In place of calculations or measurements, all entries below give a machine-learned model's estimate of what the named method would yield. Some random noise has been added.

The value we adopt for the surrogate r2SCAN relaxed separation work of the Nb(110)/Zr-ended CaZrO3(010) (orthorhombic perovskite structure) interface after the addition of an amount of N equivalent to 0.44 ML (remark: not checked against measurements) is about 1.6 J/m².
The short answer is that the surrogate r2SCAN+rVV10 interfacial work of separation (both surfaces relaxed, impurity retained by the one that binds it more strongly) for polar orthorhombic hafnia-type ZrO2(210) coated with Sn(100), with 7.8 B atoms per square nanometre at the boundary (remark: this method failed a lab check: a work of adhesion's change between two substrates) is 0.56 J/m2.
[surrogate r2SCAN] The separation energy per unit area (after relaxation, impurity kept on the side that minimizes the energy) for Au(001) on TiSi(110) (FeB structure) with Cl at a coverage of 0.85 ML between them (remark: not checked against measurements) is 0.2 J/m2.
The interfacial work of separation (both surfaces relaxed, impurity retained by the one that binds it more strongly) obtained with surrogate r2SCAN+rVV10 for the Au(111)/Re-ended ReB2(0001) (rhenium diboride structure) interface after the addition of S at a coverage of 0.43 ML (remark: this method has passed no lab check, and failed one on pairs that react) is 0.7 J/m2.
As for the NiAl(110)/Si-ended FeSi-type CoSi(111) interface after the addition of 3.8 atoms/nm² of S (remark: this method has passed no lab check, and failed one on pairs that react), the relaxed work of separation (impurity left on the energetically preferred surface) with surrogate r2SCAN+rVV10 comes out at 1.6 J/m2.
The impurity-modified work of separation obtained with surrogate r2SCAN+rVV10 for the interface between V(110) and spinel-type MgAl2O4(001) containing S at 0.53 monolayer coverage (remark: this method failed a lab check: a work of adhesion's change between two substrates) is 0.49 J/m².
Property: relaxed work of adhesion; system: the In(101)/Ti-ended Mn5Si3-type Ti5Si3(0001) interface after the addition of 6.3 C atoms per square nanometre (remark: not checked against measurements); surrogate r2SCAN value: 1.41 J/m2.
For the relaxed film-substrate work of separation for Ni(001) bonded to HfO2(101) (tetragonal zirconia structure) with H at 2/3 monolayer coverage in between (remark: this method failed a lab check: a work of adhesion's change between two substrates), the surrogate r2SCAN+rVV10 value is 1.0 J/m².
Question: For Cu(001)/Si2N2O(010) (sinoite structure) with N at a coverage of 0.61 ML between film and substrate (remark: this method failed its lab check), what is the relaxed separation work (lower of the values for leaving the impurity on the film or on the substrate) in surrogate r2SCAN+rVV10? Answer: 1.1 J/m2.
Modelling Cr(110) deposited over Si at 10.1 atoms per nm² on Ta-ended TaN(0001) (tungsten carbide structure) (remark: not checked against measurements) with surrogate r2SCAN, one finds that the relaxed work of separation (cost per unit area of detaching the film, with the impurity on the more favourable face) is 4.4 J/m2.
Question: For RuO2(100) (rutile structure) covered first with H impurities at 7.2e14 cm⁻² and then with Pd(001) (remark: this method has passed no lab check, and failed one on pairs that react), what is the relaxed adhesion energy (work per area to split the interface, minimized over which surface keeps the impurity) in surrogate r2SCAN+rVV10? Answer: about 1.5 J/m².
Surrogate r2SCAN predicts the work of adhesion (energy per area to part the interface into relaxed surfaces, leaving the impurity where the energy is lower) for an interface holding O at 11.8 atoms per nm² between K(110) and YB6(111) (calcium hexaboride structure) (remark: not checked against measurements) to be 1.09 J/m2.
